Surrogate-model predictions

When hexagonal C (0001) on top of Ta2Si (211) is calculated with ML-estimated r2SCAN+rVV10, the W_sep is 0.47 J/m2.
We ran ML-estimated r2SCAN+rVV10 on R-3m SrCN2(01-12) on R-3c PrAlO3(01-12) and found that its W_sep is 1.2 J/m2.
When YH2 (111) on top of ThRh3 (111) is calculated with ML-estimated r2SCAN+rVV10, the W_sep is 2.49 J/m2.
We ran ML-estimated r2SCAN+rVV10 on FeSi (100) on top of RbIO3 (11-20) and found that its W_sep is 1.22 J/m2.
When MgBe2N2 (0001) on top of AlAs (111)A is calculated with ML-estimated r2SCAN+rVV10, the W_sep is 0.85 J/m2.
When Y4C5 (010) on top of V (111) is calculated with ML-estimated r2SCAN+rVV10, the W_sep is 4.47 J/m2.
We ran ML-estimated r2SCAN+rVV10 on Sc2C (0001) on top of Al (111) and found that its W_sep is 2.67 J/m2.
We ran ML-estimated r2SCAN+rVV10 on Fm-3m LiH(100) on I4/mmm PbF4(001) and found that its W_sep is 1.56 J/m2.
We ran ML-estimated r2SCAN+rVV10 on CrSb (0001) on top of Ti5Si3 (10-11) and found that its W_sep is 2.97 J/m2.
We ran ML-estimated r2SCAN+rVV10 on Mn2Au (001) on top of MgF2 (101) (remark: this method failed a lab check: work of separation) and found that its W_sep is 0.61 J/m2.
We ran ML-estimated r2SCAN+rVV10 on TaSe3 (10-2) on top of β-W (110) and found that its W_sep is 2.39 J/m2.
When Fm-3m Al(111) on C2/m Pt3Si(110) is calculated with ML-estimated r2SCAN+rVV10, the W_sep is 3.72 J/m2.
We ran ML-estimated r2SCAN+rVV10 on a Ba (110) coating on rock salt-type NbC (001) (remark: this method has passed no lab check, and failed one on pairs that react) and found that its W_sep is 1.32 J/m2.
When ThO2 (110) on top of SrAgP (10-10) is calculated with ML-estimated r2SCAN+rVV10, the W_sep is 0.69 J/m2.
We ran ML-estimated r2SCAN+rVV10 on PtTe (0001) on top of InGaAs2 (100) [zincblende (110)] (remark: this method failed a lab check: work of separation) and found that its W_sep is 0.41 J/m2.
We ran ML-estimated r2SCAN+rVV10 on Fm-3m HoS(100) on I-42d CuInS2(101) (remark: this method failed a lab check: work of separation) and found that its W_sep is 1.17 J/m2.